Estimated by a model fitted to DFT

At the ML-predicted r²SCAN+rVV10 level, Zn(0001) on Y-ended YB2(11−21) (aluminium diboride structure) (remark: this method has passed no lab check, and failed one on pairs that react) shows a work of separation of 1.78 J m-2. According to ML-predicted r²SCAN+rVV10, cubic TaN(100)/tetragonal NbP(103) has a work of separation of 2.55 J m-2. According to ML-predicted r²SCAN+rVV10, hexagonal MgB2(0001)/hexagonal MoTe2(0001) (remark: this method failed a lab check: work of separation) has a work of separation of 0.63 J m-2. According to ML-predicted r²SCAN+rVV10, orthorhombic AlInN2(100) [wurtzite (11-20)]/orthorhombic SiS2(110) has a work of separation of 0.3 J m-2. At the ML-predicted r²SCAN+rVV10 level, monoclinic Nb2Se(100)/orthorhombic BaZnF4(010) (remark: this method failed a lab check: work of separation) shows a work of separation of 0.51 J m-2. According to ML-predicted r²SCAN+rVV10, trigonal CaZn2P2(0001)/trigonal SrMg2As2(0001) has a work of separation of 1.02 J m-2. According to ML-predicted r²SCAN+rVV10, the Ni(111)/GaPO4(01−12) interface (remark: this method failed a lab check: a work of adhesion's change between two substrates) has a work of separation of 1.16 J m-2. According to ML-predicted r²SCAN+rVV10, cubic TiN(100)/cubic LiZn(100) has a work of separation of 2.04 J m-2. According to ML-predicted r²SCAN+rVV10, P-3m1 ZrS2(0001) on P-31m Li2ZrF6(10-11) has a work of separation of 0.16 J m-2. At the ML-predicted r²SCAN+rVV10 level, hexagonal Ru(0001)/orthorhombic Sr2Ge(100) (remark: this method failed a lab check: work of separation) shows a work of separation of 1.46 J m-2. According to ML-predicted r²SCAN+rVV10, TaN(10-10) [P-62m]/orthorhombic Bi2TeO5(100) (remark: this method failed a lab check: work of separation) has a work of separation of 2.66 J m-2. At the ML-predicted r²SCAN+rVV10 level, hexagonal SrPd5(10-10)/cubic RuAl(110) shows a work of separation of 3.75 J m-2.